Machine-learning estimates for known or invented materials

With ML-r²SCAN+rVV10, we obtain for amorphous Hf0.4Zr0.27La0.2Si0.13Ox (remark: a learned potential made the glass) a per-atom formation energy of -3.64 eV per atom.

Calculations on amorphous W0.6Bi0.31Hf0.09Ox with ML-r²SCAN (remark: a learned potential made the glass) yield a total dielectric constant (electronic + ionic) of 15.1.

With ML-r²SCAN+rVV10, we obtain for a neutral S vacancy in SnS2 [I-42d] (S-rich) an E_form of 1.18 eV.

With ML-r²SCAN with HSE06's shift, we obtain for amorphous Al36Ti36Mo28 oxide (remark: a learned potential made the glass; this method failed a lab check) an estimated Tauc gap energy ET of 4.00 eV.

With ML-r²SCAN with hybrid band edges, we obtain for the a-Ba0.7Ta0.3O1.45–InGaAs2 interface (remark: a learned potential made the glass; this method failed a lab check) a conduction band offset (Ba0.7Ta0.3O1.45 relative to InGaAs2) of 2.46 eV.

Calculations on BaZr0.25Ti0.75O3/Ba0.5Sr0.5Hf0.75Ti0.25O3 on BaSnO3(001) with an ML model of a dielectric-dependent hybrid + SOC (remark: this method failed a lab check) yield a conduction band offset (Ba0.5Sr0.5Hf0.75Ti0.25O3 relative to BaZr0.25Ti0.75O3) of 0.94 eV.

With ML-r²SCAN, we obtain for Nd and Mn on each other's sites in NdMnPO [P4/nmm] (charge: 0) an energy cost of swapping two nearby atoms of 5.01 eV.

With ML-r²SCAN, we obtain for Ge3Bi2Te3Se3 [P-1, #2] (at a temperature of 300 K) a lattice thermal conductivity κl in the absence of isotopic disorder of 0.93 W m⁻¹ K⁻¹.

Calculations on the ZnRh2Ge (110) surface [Fm-3m, #225] with ML-RPBE yield an energy of sulfur adsorption with the revised Perdew–Burke–Ernzerhof (RPBE) functional of -0.96 eV.

With an ML model of a learned potential, we obtain for amorphous Mg46Y38Si16 oxide a ρ_mass of 3.96 g/cm3.

Calculations on a film of monoclinic As2Te3(100) on orthorhombic Ag3PS4(010) with ML-r²SCAN+rVV10 (remark: this method failed a lab check) yield a separation work of 0.31 J/m².

Calculations on ZnCuNaF6 [P312, #149] with ML-r²SCAN yield a hole effective mass of 23.2 m₀.